Predictions of a model fitted to DFT:

We ran ML-DFT-r2SCAN on the orthorhombic barium titanium oxide(001) surface in Pnma, #62 and found that its ionisation energy is 5.81 eV. When the (100) surface of Mg4LaAsTe4 in I4/m is calculated with ML-r2SCAN+rVV10, the ionisation energy is 5.04 eV. We ran ML-r2SCAN+U on the NaCrGe₂O₆ pyroxene(110) surface and found that its ionisation energy is 6.32 eV. When the trigonal In₁₂Ga₁₁Si₂P₂₃(101̄0) surface in P3m1, #156 is calculated with ML-DFT-r2SCAN, the ionisation energy is 4.99 eV. When the monoclinic Sr₈YGa₇Se₂₀(100) surface in P2₁, #4 is calculated with ML-r2SCAN+rVV10, the ionisation energy is 5.25 eV. When the tetragonal LiPa₂TaO₈(100) surface in P4̄2m, #111 is calculated with ML-DFT-r2SCAN, the ionisation energy is 6.90 eV. We ran ML-DFT-r2SCAN on the (131) surface of Li2RuO3 in C2/c and found that its ionisation energy is 4.14 eV. We ran ML-DFT-r2SCAN on the tetragonal Cs₂AuSbSe₄(100) surface in I4̄, #82 and found that its ionisation energy is 5.15 eV. When the orthorhombic LuIn₂N₃(010) surface in Cmc2₁, #36 is calculated with ML-DFT-r2SCAN, the ionisation energy is 4.87 eV. We ran ML-DFT-r2SCAN on the monoclinic Bi₄B₆O₁₅(100) surface in C2/c, #15 and found that its ionisation energy is 5.96 eV. We ran ML-DFT-r2SCAN on the tetragonal SrCdO₂(102) surface in I4̄2d, #122 and found that its ionisation energy is 4.14 eV. We ran ML-DFT-r2SCAN on the monoclinic Ca₂MgZn₃P₄(011) surface in C2/m, #12 and found that its ionisation energy is 3.99 eV.